Machine-learning estimates, not calculations

formula, space group, system, functional, remark, result
h-BN, P63/mmc, N_B-P_B pair, ML-predicted HSE06, -, pair binding energy at total charge -1 1.64 eV
ceria (CeO2), -, vacant Ce site as a nearest neighbour of the Sr-on-Ce substitution, ML-estimated HSE06, shallow levels aren't counted, "-1/-2 level, VBM-referenced 1.27 eV"
2H-MoS2, P63/mmc, complex of one Nb atom in place of a host Mo atom and Re at a site normally held by Mo at nearest-neighbour separation, surrogate HSE06, -, energy released by the reaction Nb_Mo(-1) + Re_Mo(0) → Nb_Mo–Re_Mo(-1) -0.07 eV
monoclinic ZrO2, -, interstitial Zr beside a F atom at an interstitial site, estimated HSE06, -, binding energy for F_i(-1) + Zr_i(+1) → F_i–Zr_i(0) 0.6 eV
A-type La2O3, -, single P atom replacing O and one P atom in place of a host La atom on neighbouring sites, estimated HSE06, -, charge-neutral pair binding energy 2.21 eV
low quartz (SiO2), -, nearest-neighbor pair of hafnium at a silicon site and silver replacing a silicon atom, ML-predicted HSE06, shallow levels aren't counted, energy of the -1/-2 transition below the conduction band bottom 4.12 eV
GaP, -, "N interstitial with charge -1, zinc-blende", ML-estimated HSE06, -, activation energy for migration 1.43 eV
zinc-blende InP, -, "Ge(i), q = +1", estimated r2SCAN, -, rate-limiting migration barrier 1.02 eV